Output of a DFT surrogate

amorphous N-C-Si (33 at.% C and 31 at.% Si, balance N, mass density 2.755 g cm⁻³) by ML-r2SCAN+rVV10 (remark: a learned potential made the glass) → formation energy relative to the pure elements -0.35 eV per atom
amorphous Zr52Ti33Ir15 oxide by ML-r2SCAN+rVV10 (remark: a learned potential made the glass) → formation energy relative to the pure elements -3.28 eV per atom
amorphous Ge30In17Se53 by ML-r2SCAN+rVV10 (remark: a learned potential made the glass) → formation energy relative to the pure elements -0.28 eV per atom
amorphous C0.94O0.06 (mass density 2.424 g cm⁻³) by ML-r2SCAN+rVV10 (remark: a learned potential made the glass) → formation energy relative to the pure elements 0.41 eV per atom
amorphous Te0.88Se0.08Sb0.04 by ML-r2SCAN+rVV10 (remark: a learned potential made the glass) → formation energy relative to the pure elements 0.11 eV per atom
amorphous Sb39Se61 by ML-r2SCAN+rVV10 (remark: a learned potential made the glass) → formation energy relative to the pure elements -0.18 eV per atom
amorphous Si0.43Bi0.32Ti0.25O1.84 by ML-r2SCAN+rVV10 (remark: a learned potential made the glass) → formation energy relative to the pure elements -2.60 eV per atom
amorphous S56Si30Bi14 oxide by ML-r2SCAN+rVV10 (remark: a learned potential made the glass) → formation energy relative to the pure elements -2.03 eV per atom
amorphous Al77Zr23 oxynitride with 33% N by ML-r2SCAN+rVV10 (remark: a learned potential made the glass) → formation energy relative to the pure elements -2.64 eV per atom
amorphous La0.92Nb0.08O1.58 by ML-r2SCAN+rVV10 (remark: a learned potential made the glass) → formation energy relative to the pure elements -3.63 eV per atom
amorphous Mn63B37 by ML-r2SCAN (remark: a learned potential made the glass) → formation energy relative to the pure elements -0.02 eV per atom
amorphous Ti0.35Si0.35Hf0.3Ox by ML-r2SCAN+rVV10 (remark: a learned potential made the glass) → formation energy relative to the pure elements -3.29 eV per atom
amorphous Te0.5As0.35Pb0.15 by ML-r2SCAN+rVV10 (remark: a learned potential made the glass) → formation energy relative to the pure elements 0.02 eV per atom
amorphous Te0.41Si0.24Ag0.24Se0.11 by ML-r2SCAN+rVV10 (remark: a learned potential made the glass) → formation energy relative to the pure elements -0.02 eV per atom
amorphous Al0.56Si0.25Zr0.19O1.72 by ML-r2SCAN+rVV10 (remark: a learned potential made the glass) → formation energy relative to the pure elements -3.22 eV per atom
amorphous silicon titanium niobium oxynitride (Ti/(Si+Ti+Nb) = 0.2, Nb/(Si+Ti+Nb) = 0.1, N/(N+O) = 0.07) by ML-r2SCAN+rVV10 (remark: a learned potential made the glass) → formation energy relative to the pure elements -2.85 eV per atom
amorphous Co0.67B0.27Cr0.06 by ML-r2SCAN (remark: a learned potential made the glass) → formation energy relative to the pure elements 0.02 eV per atom
amorphous W82Al18 oxide by ML-r2SCAN+rVV10 (remark: a learned potential made the glass) → formation energy relative to the pure elements -2.35 eV per atom
amorphous titanium zirconium oxynitride (Zr/(Ti+Zr) = 0.28, N/(N+O) = 0.17) by ML-r2SCAN+rVV10 (remark: a learned potential made the glass) → formation energy relative to the pure elements -3.09 eV per atom
amorphous Se0.42S0.35As0.23 by ML-r2SCAN+rVV10 (remark: a learned potential made the glass) → formation energy relative to the pure elements 0.01 eV per atom
amorphous As40Se41Te19 by ML-r2SCAN+rVV10 (remark: a learned potential made the glass) → formation energy relative to the pure elements 0.02 eV per atom
amorphous Ta0.75Hf0.17Sr0.08O2.29 by ML-r2SCAN+rVV10 (remark: a learned potential made the glass) → formation energy relative to the pure elements -3.18 eV per atom
amorphous Ge0.36Te0.32Sb0.32 by ML-r2SCAN+rVV10 (remark: a learned potential made the glass) → formation energy relative to the pure elements 0.10 eV per atom
amorphous Ta0.49Zr0.26La0.25O2.12 by ML-r2SCAN+rVV10 (remark: a learned potential made the glass) → formation energy relative to the pure elements -3.41 eV per atom
amorphous Ni0.58Si0.27Nb0.15 by ML-r2SCAN (remark: a learned potential made the glass) → formation energy relative to the pure elements -0.39 eV per atom
amorphous Ta0.42Zr0.36Ge0.22O2.21 by ML-r2SCAN+rVV10 (remark: a learned potential made the glass) → formation energy relative to the pure elements -2.96 eV per atom
non-crystalline 80.6HfO2-14.7MgO-4.7Al2O3 (mol%) by ML-r2SCAN+rVV10 (remark: a learned potential made the glass) → formation energy relative to the pure elements -3.61 eV per atom
amorphous Fe0.58Ni0.24W0.11B0.07 by ML-r2SCAN (remark: a learned potential made the glass) → formation energy relative to the pure elements 0.14 eV per atom
amorphous silicon boron calcium zirconium oxynitride (B/(Si+B+Ca+Zr) = 0.06, Ca/(Si+B+Ca+Zr) = 0.06, Zr/(Si+B+Ca+Zr) = 0.02, N/(N+O) = 0.77) by ML-r2SCAN+rVV10 (remark: a learned potential made the glass) → formation energy relative to the pure elements -1.48 eV per atom
amorphous hafnium silicon aluminum oxynitride (Si/(Hf+Si+Al) = 0.18, Al/(Hf+Si+Al) = 0.11, N/(N+O) = 0.5) by ML-r2SCAN+rVV10 (remark: a learned potential made the glass) → formation energy relative to the pure elements -2.51 eV per atom
amorphous Ge0.63Te0.32Ta0.05 by ML-r2SCAN+rVV10 (remark: a learned potential made the glass) → formation energy relative to the pure elements 0.09 eV per atom
amorphous Te0.51Si0.44Ge0.05 by ML-r2SCAN+rVV10 (remark: a learned potential made the glass) → formation energy relative to the pure elements 0.06 eV per atom